Values estimated by a neural network for known or invented materials (not calculations).

compound & space group & system & method & remark & result \\
\hline
Ag7In & Fm-3m, cubic & - & ML-r²SCAN & - & transverse sound speed 1.69 km/s \\
MgGaScO4 & C2, monoclinic & - & ML-r²SCAN & - & highest longitudinal phonon frequency at gamma 737 cm-1 \\
Ru2MoGa & Fm-3m, cubic & - & ML-r²SCAN & - & interband ε2 (1.5 eV) 26.0 \\
Sc8CuAgTe4Se2 & Cm, monoclinic & - & ML-r2SCAN+rVV10 & - & daylight through a 10 nm film 50.1 % \\
Bi10Te3 & R-3m, rhombohedral & - & ML-r2SCAN+rVV10 & - & reflectance (650 nm) 68.5 % \\
HfS & I41md & - & ML-r²SCAN & - & states at Fermi level with spin-orbit coupling 0.0177 per eV per atom \\
Ta2CaTiO & P-42_1m, tetragonal & - & ML-r²SCAN & - & mean interband ε2 from 800 to 2500 nm 27.5 \\
Nd2Mn2O3Se2 & P1, triclinic & - & ML-r2SCAN shifted to the HSE06 gap & - & refractive index at 589 nm (along c) 2.41 \\
LaTlFe6Cu6O17 & C2/m, monoclinic & - & ML-r2SCAN+U shifted to the HSE06 gap & - & refractive index at long wavelengths 2.43 \\
NbNiPt2 & I4/mmm & - & ML-r2SCAN+rVV10 & - & interband ε2 (0.5 eV) 15.9 \\
Cs4Bi2O5 & Cm, monoclinic & - & ML-r²SCAN & - & hydrostatic bulk modulus 20 GPa \\
Ta2RhPt6 & C2/m & - & ML-r²SCAN & - & formation energy with spin-orbit coupling -0.62 eV/atom \\
Al3Fe18Ge5 & R-3m, rhombohedral & - & ML-r²SCAN & - & volume 12.4 Å³/atom \\
Sr2AcNbO6 & R-3, rhombohedral & - & ML-r²SCAN & - & density 6.06 g/cm³ \\
Ta8Ga4Ag9Pt3 & P6_3mc, hexagonal & - & ML-r²SCAN & - & absorption of a small sphere in water (700 to 1350 nm) 3.81 μm²/μm³ \\
BaMgAsF & P4/nmm & Li on Mg's site & ML-r2SCAN with HSE06 band edges & further charges may be stable & transition level below conduction band (0/-1) 2.10 eV \\
LaTeBr & P63mc & - & ML-r2SCAN+rVV10 and r2SCAN & - & mean longitudinal polar phonon 19.0 meV \\
Sr5Ge5Te2S8 & Cm, monoclinic & - & ML-r2SCAN+rVV10 and r2SCAN & - & hole polaron binding 39 meV \\
Ca4CoRe2PC2 & P4/nmm, tetragonal & - & ML-r²SCAN & - & magnetisation 0.011 T \\
YCo(CAs)6 & P6_3/mmc, hexagonal & - & ML-r²SCAN & - & electron polaron mass 0.70 m_e \\
Mn3Pd & P4/mmm, tetragonal & - & ML-r²SCAN & - & elastic constant (C11) 152 GPa \\
Mg14Zr3GePd3 & P-1, triclinic & - & ML-r²SCAN & - & resistivity times mean free path along worst axis 32.1 ×10⁻¹⁶ Ω m² \\
Fm-3m Cu(111) deposited on Fddd SrN6(001) & - & - & ML-r2SCAN+rVV10 & - & interface dipole 0.22 eV \\
Y3Sc4La & P4/mmm, tetragonal & - & ML-r²SCAN & - & mean interband ε2 from 800 to 2500 nm 32.3 \\